PPd3 (Pmma, no. 51) | ML-r2SCAN | longitudinal wave speed c_L 4.71 km/s
GePd3Sr2 (P2/c, no. 13) | ML-r2SCAN | longitudinal wave speed c_L 3.72 km/s
Ba2Br5K (P2_1/c, no. 14) | ML-r²SCAN+rVV10 | longitudinal wave speed c_L 3.04 km/s
Ba2Pt6GaGe (R-3m) | ML-r2SCAN | longitudinal wave speed c_L 3.50 km/s
LiO2Ta (P6_3/mmc, no. 194) | ML-r2SCAN | longitudinal wave speed c_L 5.93 km/s
PdSc (Cmcm, no. 63) | ML-r2SCAN | longitudinal wave speed c_L 4.71 km/s
CoPdSi (P4/nmm, no. 129) | ML-r2SCAN | longitudinal wave speed c_L 5.68 km/s
GaKSe3Zn (I4_1/acd, no. 142) | ML-r²SCAN+rVV10 | longitudinal wave speed c_L 3.41 km/s
Ga4NbSe3 (P6_3mc, no. 186) | ML-r²SCAN+rVV10 | longitudinal wave speed c_L 3.52 km/s
Ag3Ca3SmSn (Pmm2, no. 25) | ML-r2SCAN | longitudinal wave speed c_L 3.54 km/s
PrBiO3 (R-3c) | ML-r²SCAN+U | longitudinal wave speed c_L 4.43 km/s
GaMnMoN (P-3, no. 147) | ML-r2SCAN | longitudinal wave speed c_L 5.84 km/s
ZnAg2MgV2O8 (P-3) | ML-r2SCAN | longitudinal wave speed c_L 5.46 km/s
Ir3La7O18 (Cm, no. 8) | ML-r2SCAN | longitudinal wave speed c_L 5.16 km/s
Zr3Cu4Si4 (Immm) | ML-r2SCAN | longitudinal wave speed c_L 6.54 km/s
Ca8Si3AsS4 (R-3m) | ML-r²SCAN+rVV10 | longitudinal wave speed c_L 6.28 km/s
AuLa4SbY2 (P-4m2, no. 115) | ML-r2SCAN | longitudinal wave speed c_L 3.33 km/s
Ag2Ni8Sc7Ti2Y (Pm, no. 6) | ML-r2SCAN | longitudinal wave speed c_L 5.03 km/s
ThV4Zn (Cmmm, no. 65) | ML-r2SCAN | longitudinal wave speed c_L 4.51 km/s
AgBaInSr (Amm2, no. 38) | ML-r2SCAN | longitudinal wave speed c_L 2.70 km/s
Y3Mn4Fe4ScO16 (Immm) | ML-r2SCAN | longitudinal wave speed c_L 7.02 km/s
Rb7Mg4Sb7Te17Se (R-3m) | ML-r²SCAN+rVV10 | longitudinal wave speed c_L 3.17 km/s
Hf17Mg6N14Sc3 (R-3m, no. 166) | ML-r2SCAN | longitudinal wave speed c_L 5.37 km/s
BaInNb2O6 (Fm-3m, no. 225) | ML-r2SCAN | longitudinal wave speed c_L 6.89 km/s
Ga4Pt4Rh14Zr (P2_1, no. 4) | ML-r2SCAN | longitudinal wave speed c_L 5.31 km/s
N5Sb2Sc11Sn3 (I4/mmm, no. 139) | ML-r²SCAN+rVV10 | longitudinal wave speed c_L 5.91 km/s
CoMgO6Ti2 (P1, no. 1) | ML-r²SCAN+U | longitudinal wave speed c_L 8.24 km/s
C2HfMn3Sn2 (P3m1, no. 156) | ML-r2SCAN | longitudinal wave speed c_L 4.94 km/s
C14H4N2O8Sr2 (C2/c, no. 15) | ML-r²SCAN+rVV10 | longitudinal wave speed c_L 4.81 km/s
Sb3Se8V (R-3m, no. 166) | ML-r²SCAN+rVV10 | longitudinal wave speed c_L 3.27 km/s
Al9LaPt2 (P6/mmm, no. 191) | ML-r2SCAN | longitudinal wave speed c_L 5.10 km/s
AgCrSe4Sn (Imma, no. 74) | ML-r2SCAN | longitudinal wave speed c_L 4.08 km/s